According to ML-r2SCAN, TlAgMg2O4 [P4/mmm] has a volume of 12.5 Å³/atom.

At the ML-r2SCAN+U level, ScMnC2O6 [P-1] shows a volume of 10.4 Å³/atom.

At the ML-r2SCAN level, InCa2N [Pmmn] shows a volume of 22.5 Å³/atom.

At the ML-r2SCAN level, Zn3ScY2 [R-3m] shows a volume of 21.3 Å³/atom.